{"formula": "a-S0.57Ga0.43", "xc": "ML-r²SCAN+D3", "remark": "a learned potential made the glass", "energy of formation per atom [eV/atom]": -0.78}
{"formula": "a-Si0.51Sc0.23Mg0.2Ti0.06O1.69", "xc": "ML-r2SCAN", "remark": "a learned potential made the glass", "energy of formation per atom [eV/atom]": -3.11}
{"formula": "amorphous Ge10S90", "xc": "ML-r²SCAN+D3", "remark": "a learned potential made the glass", "energy of formation per atom [eV/atom]": -0.05}
{"formula": "amorphous silicon aluminum scandium titanium oxynitride (Si0.49Al0.22Sc0.2Ti0.09O1.193N0.398)", "xc": "ML-r2SCAN", "remark": "a learned potential made the glass", "energy of formation per atom [eV/atom]": -2.61}
{"formula": "a-Si0.89Sr0.11Ox", "xc": "ML-r2SCAN", "remark": "a learned potential made the glass", "energy of formation per atom [eV/atom]": -2.96}
{"formula": "amorphous silicon magnesium tantalum oxynitride (Si0.45Mg0.4Ta0.15O1.157N0.346)", "xc": "ML-r2SCAN", "remark": "a learned potential made the glass", "energy of formation per atom [eV/atom]": -2.46}
{"formula": "a-Si0.48Ta0.27Al0.25O2.01", "xc": "ML-r2SCAN", "remark": "a learned potential made the glass", "energy of formation per atom [eV/atom]": -2.95}
{"formula": "a-La0.51Si0.41Ti0.08O1.75", "xc": "ML-r2SCAN", "remark": "a learned potential made the glass", "energy of formation per atom [eV/atom]": -3.41}
{"formula": "a-Al0.44Si0.33Ta0.23O1.89", "xc": "ML-r2SCAN", "remark": "a learned potential made the glass", "energy of formation per atom [eV/atom]": -2.99}
{"formula": "amorphous As49Ga7Si10Te34", "xc": "ML-r²SCAN+D3", "remark": "a learned potential made the glass", "energy of formation per atom [eV/atom]": 0.03}
{"formula": "a-Te0.52Se0.31Ge0.17", "xc": "ML-r²SCAN+D3", "remark": "a learned potential made the glass", "energy of formation per atom [eV/atom]": 0.00}
{"formula": "a-Si0.5Sr0.44La0.06O1.53", "xc": "ML-r2SCAN", "remark": "a learned potential made the glass", "energy of formation per atom [eV/atom]": -3.19}